ML-HSE06 gives amorphous Sb69Ta31 oxide (remark: a learned potential made the glass) an estimated gap with tail states of 3.80 eV.
ML-HSE06 gives amorphous Ga34Te66 (remark: a learned potential made the glass) an estimated gap without tail states of 1.54 eV.
ML-HSE06 predicts that amorphous Si$_{0.82}$Ta$_{0.18}$O$_{1.85}$N$_{0.16}$ (remark: a learned potential made the glass) has an estimated gap with tail states of 4.12 eV.
ML-r²SCAN+D3 gives amorphous As$_{50}$Sb$_{50}$ (remark: a learned potential made the glass) an estimated gap without tail states of 1.15 eV.
ML-r2SCAN predicts that amorphous Si$_{0.73}$Sr$_{0.27}$O$_{1.51}$N$_{0.15}$ (remark: a learned potential made the glass) has an estimated gap with tail states of 3.74 eV.
ML-HSE06 gives amorphous Ge$_{16}$As$_{39}$S$_{45}$ (at.%) (remark: a learned potential made the glass) an estimated gap without tail states of 2.32 eV.
ML-r2SCAN predicts that non-crystalline Si19.9Ti11.8Sc3.1O59.3N5.9 (remark: a learned potential made the glass) has an estimated gap with tail states of 2.59 eV.
ML-HSE06 predicts that amorphous Al47Sc43Sb10 oxide (remark: a learned potential made the glass) has an estimated gap with tail states of 4.92 eV.
ML-HSE06 predicts that amorphous Y58Si28Al14 oxide (remark: a learned potential made the glass) has an estimated gap with tail states of 5.45 eV.
ML-HSE06 gives amorphous Ga$_{10}$Te$_{27}$Se$_{63}$ (at.%) (remark: a learned potential made the glass) an estimated gap without tail states of 1.54 eV.
ML-r2SCAN predicts that amorphous Si$_{0.39}$Sc$_{0.3}$Al$_{0.18}$La$_{0.13}$O$_{1.41}$N$_{0.19}$ (remark: a learned potential made the glass) has an estimated gap with tail states of 3.56 eV.
ML-r2SCAN gives amorphous Ge$_{0.71}$Y$_{0.29}$O$_{1.37}$N$_{0.32}$ (remark: a learned potential made the glass) an estimated gap with tail states of 3.10 eV.